Estimated by a model fitted to DFT

| compound | functional | remark | work of separation per unit area [J m⁻²] |
|---|---|---|---|
| NiTe2(0001) [P-3m1]/AgAlSe2(101) [I-42d] interface | ML-estimated r²SCAN+rVV10 | this method failed a lab check: work of separation | 0.4 |
| I4/mmm Rb2CaH4(001) on F-43m InAs(100) | ML-estimated r²SCAN+rVV10 | - | 0.5 |
| Pnma Ni2Ge(100) on Cmcm NbB(010) | ML-estimated r²SCAN+rVV10 | - | 4.2 |
| I4/mmm BaO2(110) on F-43m ZnTe(111)B | ML-estimated r²SCAN+rVV10 | - | 0.5 |